| formula | symmetry | system | functional | result |
|---|---|---|---|---|
| Ca2INaO2 | P6_222, No. 180 | T = 300 K | ML-DFT (r2SCAN) | isotope-pure lattice thermal conductivity (LTC) 2.97 W/(m K) |
| Ag2B2O3Se | C2, No. 5 | T = 300 K | ML-DFT (r2SCAN) | isotope-pure lattice thermal conductivity (LTC) 2.14 W/(m K) |
| AlIrO3 | R-3, No. 148 | T = 300 K | ML-r2SCAN+rVV10 | isotope-pure lattice thermal conductivity (LTC) 36 W/(m K) |
| F15I6La3Sb2Sr | C2/c, No. 15 | - | ML-DFT (r2SCAN) | direction-averaged phonon thermal conductivity of the isotopically pure crystal at 300 K from the Boltzmann transport equation with r2SCAN 0.63 W/(m K) |
| Cs5MnNa2Si8 | P2_12_12_1, No. 19 | - | ML-DFT (r2SCAN) | direction-averaged phonon thermal conductivity of the isotopically pure crystal at 300 K from the Boltzmann transport equation with r2SCAN 0.36 W/(m K) |
| CdNa2S2SnTe2 | Fmm2, No. 42 | temperature: 300 | ML-DFT (r2SCAN) | direction-averaged phonon thermal conductivity of the isotopically pure crystal at 300 K from the Boltzmann transport equation with r2SCAN 0.81 W/(m K) |
| Po2Th | P-3m1, No. 164 | temperature: 300 | ML-DFT (r2SCAN) | direction-averaged phonon thermal conductivity of the isotopically pure crystal at 300 K from the Boltzmann transport equation with r2SCAN 3.10 W/(m K) |
| AgNa3Se6Zr2 | C2/m, No. 12 | T = 300 K | ML-r2SCAN+rVV10 | isotope-pure lattice thermal conductivity (LTC) 1.01 W/(m K) |
| O32Si8SrZn15 | P-1, No. 2 | temperature: 300 | ML-DFT (r2SCAN) | direction-averaged phonon thermal conductivity of the isotopically pure crystal at 300 K from the Boltzmann transport equation with r2SCAN 3.3 W/(m K) |
| CaCu2S3SiTe | Cm, No. 8 | - | ML-DFT (r2SCAN) | direction-averaged phonon thermal conductivity of the isotopically pure crystal at 300 K from the Boltzmann transport equation with r2SCAN 1.40 W/(m K) |
| Ca2GaS5Sc | Cmc2_1, No. 36 | T = 300 K | ML-DFT (r2SCAN) | isotope-pure lattice thermal conductivity (LTC) 2.11 W/(m K) |
| Ga12O17 | P63/mmc | temperature: 300 | ML-DFT (r2SCAN) | direction-averaged phonon thermal conductivity of the isotopically pure crystal at 300 K from the Boltzmann transport equation with r2SCAN 5.2 W/(m K) |
| ordered ZnGeSb1.5P0.5 | C2, No. 5 | - | ML-r2SCAN+rVV10 | direction-averaged phonon thermal conductivity of the isotopically pure crystal at 300 K from the Boltzmann transport equation with r2SCAN 13.9 W/(m K) |
| Hf2TiN4 | Pnma | temperature: 300 | ML-DFT (r2SCAN) | direction-averaged phonon thermal conductivity of the isotopically pure crystal at 300 K from the Boltzmann transport equation with r2SCAN 7.3 W/(m K) |
| Cu2BeSnSe4 | I-4 | temperature: 300 | ML-DFT (r2SCAN) | direction-averaged phonon thermal conductivity of the isotopically pure crystal at 300 K from the Boltzmann transport equation with r2SCAN 6.4 W/(m K) |
| ordered Na1.5Li0.5Ga2Se3 | C2/m, No. 12 | - | ML-DFT (r2SCAN) | direction-averaged phonon thermal conductivity of the isotopically pure crystal at 300 K from the Boltzmann transport equation with r2SCAN 1.43 W/(m K) |
| MgGeSiO5 | C2/c | - | ML-DFT (r2SCAN) | direction-averaged phonon thermal conductivity of the isotopically pure crystal at 300 K from the Boltzmann transport equation with r2SCAN 8.0 W/(m K) |
| FeSe2V | Pm, No. 6 | T = 300 K | ML-r2SCAN+rVV10 | isotope-pure lattice thermal conductivity (LTC) 7.7 W/(m K) |
| Al2MgS3Se | Pbam, No. 55 | T = 300 K | ML-r2SCAN+rVV10 | isotope-pure lattice thermal conductivity (LTC) 9.4 W/(m K) |
| Ag2CdSe3SiTe | P1, No. 1 | - | ML-DFT (r2SCAN) | direction-averaged phonon thermal conductivity of the isotopically pure crystal at 300 K from the Boltzmann transport equation with r2SCAN 0.47 W/(m K) |
| Nb3O8Tl | P2_1/m, No. 11 | - | ML-DFT (r2SCAN) | direction-averaged phonon thermal conductivity of the isotopically pure crystal at 300 K from the Boltzmann transport equation with r2SCAN 1.32 W/(m K) |
| CsHg3MgP7 | Fdd2, No. 43 | temperature: 300 | ML-DFT (r2SCAN) | direction-averaged phonon thermal conductivity of the isotopically pure crystal at 300 K from the Boltzmann transport equation with r2SCAN 0.72 W/(m K) |
| Al2P4SiZn | I-42m, No. 121 | T = 300 K | ML-DFT (r2SCAN) | isotope-pure lattice thermal conductivity (LTC) 35 W/(m K) |
| double perovskite AlCa2O6Ta | - | T = 300 K | ML-DFT (r2SCAN) | isotope-pure lattice thermal conductivity (LTC) 6.8 W/(m K) |